According to ML-r²SCAN+rVV10, Fm-3m Mg2Ge(110) on P21/c La2Si2O7(001) has a shortest nearest-neighbour distance across the interface of 2.0 Å.